Rough figures, taken from calculations and perturbed at random.

The metastable transition level below conduction band (+1/0) obtained with approximate HSE06 for Ca on Hf's site next to F on O's site in monoclinic HfO2 (P21/c) (remark: the host may rearrange around Ca_Hf–F_O(+1)) is about 4.8 eV.
Approximate r2SCAN puts the upper bound on the migration barrier (in all three dimensions) for Mn migration by the interstitial mechanism in SnO (P4/nmm, tetragonal, charge +2, unpaired electrons: 5) at 1.0 eV.
With approximate r2SCAN, the transition level above valence band (+1/0) for the vacancy-hydrogen pair (Vac_Si–H_i) in 4H-silicon carbide (remark: v_Si–H_i(+1) can rearrange into a lower defect; v_Si–H_i can rearrange into a lower defect; at or just beyond a band edge in HSE06) is -0.4 eV.
Note on the magnesium-magnesium pair (Mg_C–Mg_C) in cubic diamond (carbon): metastable transition level above valence band (0/-1) with approximate HSE06 is about 2.03 eV.
For the lowest energy found relative to the nearest pair (charge 0, 4.33 Å apart) for Cl on O's site next to Mg on Al's site in α-Al2O3 (R-3c), the approximate r2SCAN value is 0.3 eV.
We consider the tin-fluorine pair (Sn_Si–F_i) in silicon (Si), for which the approximate HSE06 transition level below conduction band (+1/-1) is 1.02 eV.
System: Al0.875Ga0.125Sb/Al0.5625Ga0.4375Sb on GaSb(110); functional: approximate HSE06 + spin-orbit coupling; electron barrier from the first layer into the second: 0.02 eV.
Based on approximate HSE06, the binding energy (positive if they attract) (between neutral defects) for the calcium-hydrogen pair (Ca_Al–H_i) in alpha-alumina (R-3c) is estimated at about 6.09 eV.
Note on the Si0.5Ge0.5/Si(111) heterostructure with an interfacial Ge or Si atom replaced by Al (2D concentration of 0.65×10¹⁴ atoms per cm²) (remark: the alloy is an ordered stand-in): segregation energy (from the interior of Si0.5Ge0.5) with approximate r2SCAN is about 0.06 eV.
The work of separation obtained with approximate r²SCAN+rVV10 for F-43m TiCoSb(100) on Ima2 Sr2In2O5(100) is about 3.5 J/m².
For O_As at the Al0.5Ga0.5As/GaAs(001) interface (2D concentration of 1.56×10¹⁴ atoms per cm²), the approximate HSE06 partition energy (inside Al0.5Ga0.5As less inside GaAs) is about -1.19 eV.
In the approximate r²SCAN+rVV10 with HSE06 band edges description of the CuBSe2(101)/phosphorus(010) heterojunction, the valence offset (film less substrate) is -0.26 eV.
